Machine-learning estimates, not calculations

| formula | method | remark | result |
|---|---|---|---|
| V3B2(201)/ScAl3(110) interface | surrogate r2SCAN+rVV10 | - | ideal work of separation (W_sep) 3.57 J/m² |
| PrHg(111)/CdTe(111)A interface | surrogate r2SCAN+rVV10 | this method failed a lab check: work of separation | ideal work of separation (W_sep) 1.69 J/m² |
| Ca(100)/CoGe2(111) interface | surrogate r2SCAN+rVV10 | - | ideal work of separation (W_sep) 2.26 J/m² |
| ThN(100)/CaTiO3(010) interface | surrogate r2SCAN+rVV10 | this method failed a lab check: work of separation | ideal work of separation (W_sep) 2.01 J/m² |
| hexagonal C(0001)/CaO2(001) interface | surrogate r2SCAN+rVV10 | this method failed a lab check: work of separation | ideal work of separation (W_sep) 0.32 J/m² |
| Bi2O2Te(112)/Sr3P2O8(01-12) interface | surrogate r2SCAN+rVV10 | - | ideal work of separation (W_sep) 1.24 J/m² |
| Hf5Ge3(0001)/Ti3SiC2(0001) interface | surrogate r2SCAN+rVV10 | - | ideal work of separation (W_sep) 4.2 J/m² |
| ZrW2(110)/PrHg(110) interface | surrogate r2SCAN+rVV10 | - | ideal work of separation (W_sep) 3.09 J/m² |
| SrNbO3(101)/CsF(100) interface | surrogate r2SCAN+rVV10 | this method failed a lab check: work of separation | ideal work of separation (W_sep) 1.61 J/m² |
| RuAl(110)/Hf2Si(211) interface | surrogate r2SCAN+rVV10 | - | ideal work of separation (W_sep) 4.33 J/m² |
| PdTe(0001)/In(101) interface | surrogate r2SCAN+rVV10 | - | ideal work of separation (W_sep) 1.91 J/m² |
| Im-3m V(110) on Ccce AuSn4(001) | surrogate r2SCAN+rVV10 | - | ideal work of separation (W_sep) 2.84 J/m² |
| Fd-3m Bi2Ru2O7(100) on Pnma HfSi(210) | surrogate r2SCAN+rVV10 | - | ideal work of separation (W_sep) 2.34 J/m² |
| P6/mmm ThIr5(11-21) on Cmce Ga(100) | surrogate r2SCAN+rVV10 | - | ideal work of separation (W_sep) 3.69 J/m² |
| SrSn(010)/Ca3VN3(001) interface | surrogate r2SCAN+rVV10 | this method failed a lab check: work of separation | ideal work of separation (W_sep) 0.76 J/m² |
| HfW2(100)/BaF2(111) interface | surrogate r2SCAN+rVV10 | this method failed a lab check: work of separation | ideal work of separation (W_sep) 1.16 J/m² |
| Na2Se(111)/ThCu2P2(0001) interface | surrogate r2SCAN+rVV10 | - | ideal work of separation (W_sep) 0.48 J/m² |
| 4H SiC(0001)B/RbDyO2(0001) interface | surrogate r2SCAN+rVV10 | - | ideal work of separation (W_sep) 0.75 J/m² |
| Ti2AlN(0001)/Fe2O3(01-12) interface | surrogate r2SCAN+rVV10 | this method failed a lab check: work of separation | ideal work of separation (W_sep) 4.08 J/m² |
| Fm-3m ZrC(100) on I4/mmm K2HgO2(001) | surrogate r2SCAN+rVV10 | this method failed a lab check: work of separation | ideal work of separation (W_sep) 0.42 J/m² |
| ScS(100)/Pb(111) interface | surrogate r2SCAN+rVV10 | - | ideal work of separation (W_sep) 0.63 J/m² |
| Cr3C2(001)/CuSe2(101) interface | surrogate r2SCAN+rVV10 | - | ideal work of separation (W_sep) 3.27 J/m² |
| ZrRh3(100)/tetragonal YSi2(101) interface | surrogate r2SCAN+rVV10 | - | ideal work of separation (W_sep) 4.99 J/m² |
| Mo3Si(100)/MgWO4(110) interface | surrogate r2SCAN+rVV10 | this method failed a lab check: work of separation | ideal work of separation (W_sep) 1.79 J/m² |
| BaSnO3(100)/CaCO3(10-14) interface | surrogate r2SCAN+rVV10 | - | ideal work of separation (W_sep) 0.93 J/m² |
| ZrGe(001)/PtIn2(111) interface | surrogate r2SCAN+rVV10 | - | ideal work of separation (W_sep) 1.66 J/m² |
| Re(10-10)/NiGe(001) interface | surrogate r2SCAN+rVV10 | - | ideal work of separation (W_sep) 3.52 J/m² |
| α-W(111)/ZrGeTe4(010) interface | surrogate r2SCAN+rVV10 | this method failed a lab check: work of separation | ideal work of separation (W_sep) 1.97 J/m² |
| Sc-terminated ScB2(0001)–Al(111) interface | surrogate r2SCAN+rVV10 | this method has passed no lab check, and failed one on pairs that react | separation work 2.75 J/m² |
| Ti9Se2(010)/PdGe(111) interface | surrogate r2SCAN+rVV10 | - | ideal work of separation (W_sep) 2.34 J/m² |
| Zr3Al3C5(0001)/Ba2ZrS4(110) interface | surrogate r2SCAN+rVV10 | this method failed a lab check: work of separation | ideal work of separation (W_sep) 1.42 J/m² |
| Sn(100) on YF3(111) (β-YF3 structure) | surrogate r2SCAN+rVV10 | this method failed a lab check: a work of adhesion's change between two substrates | separation work 0.34 J/m² |